Task: estimate the ML-DD-RSH-CAM result for a substitutional Cl impurity at the O site (ClO) in MgSe₂O₅ (magnesium diselenite) (space group Pbcn, No. 60) (remark: further charges may be stable).
Answer: transition level below conduction band (+1/0) 2.61 eV

Q: What does ML-r²SCAN with HSE06 band edges give for a substitutional Te impurity at the As site (TeAs) in Na₆GaAs₃ (space group P2₁/c, No. 14) (remark: further charges may be stable)?
A: The transition level below conduction band (+1/0) is 0.05 eV.